{"formula": "C₁₂H₂₀La₂O₂", "sg": "P2₁/c, no. 14", "xc": "ML-r²SCAN with spin–orbit coupling", "valence-band spin-splitting energy [meV]": 0.00}
{"formula": "Cd₂IrRhS₄", "sg": "R3m, no. 160", "xc": "ML-r²SCAN with spin–orbit coupling", "valence-band spin-splitting energy [meV]": 26.74}
{"formula": "HoIn₅Se₄S₅", "sg": "P3₂, no. 145", "xc": "ML-r²SCAN with spin–orbit coupling", "valence-band spin-splitting energy [meV]": 0.56}
{"formula": "ZnPtBr₆", "sg": "C2, no. 5", "xc": "ML-r²SCAN with spin–orbit coupling", "valence-band spin-splitting energy [meV]": 30.84}
{"formula": "Mg₃Sr₃Sb₂N₂", "sg": "P6₃/mmc, no. 194", "xc": "ML-r²SCAN with spin–orbit coupling", "valence-band spin-splitting energy [meV]": 0.00}
{"formula": "SnIn2Br4", "sg": "C2/m", "xc": "ML-r²SCAN with spin–orbit coupling", "valence-band spin-splitting energy [meV]": 0.00}
{"formula": "Rb₃I₂Br", "sg": "P3̄m1, no. 164", "xc": "ML-r²SCAN with spin–orbit coupling", "valence-band spin-splitting energy [meV]": 0.00}
{"formula": "K₂CdGeCl₆", "sg": "R3, no. 146", "xc": "ML-r²SCAN with spin–orbit coupling", "valence-band spin-splitting energy [meV]": 0.00}
{"formula": "Si₉H₂₈C₉N₈O₂", "sg": "P2₁, no. 4", "xc": "ML-r²SCAN with spin–orbit coupling", "valence-band spin-splitting energy [meV]": 0.01}
{"formula": "Ca₂Ga₈I₂O₂₁", "sg": "P2₁3, no. 198", "xc": "ML-r²SCAN with spin–orbit coupling", "valence-band spin-splitting energy [meV]": 0.29}
{"formula": "K₂MoAs₂O₉", "sg": "P2₁/c, no. 14", "xc": "ML-r²SCAN with spin–orbit coupling", "valence-band spin-splitting energy [meV]": 0.00}
{"formula": "HgF", "sg": "Fm3̄m, no. 225", "xc": "ML-r²SCAN with spin–orbit coupling", "valence-band spin-splitting energy [meV]": 0.00}
{"formula": "Si₁₃H₉BF₂N₂O", "sg": "Cc, no. 9", "xc": "ML-r²SCAN with spin–orbit coupling", "valence-band spin-splitting energy [meV]": 0.03}
{"formula": "Rb₂AgYF₆", "sg": "C2/m, no. 12", "xc": "ML-r²SCAN with spin–orbit coupling", "valence-band spin-splitting energy [meV]": 0.00}
{"formula": "C13H13F3O3Se", "sg": "P-3", "xc": "ML-r²SCAN with spin–orbit coupling", "valence-band spin-splitting energy [meV]": 0.00}
{"formula": "CsAgCaCl₄", "sg": "Imma, no. 74", "xc": "ML-r²SCAN with spin–orbit coupling", "valence-band spin-splitting energy [meV]": 0.00}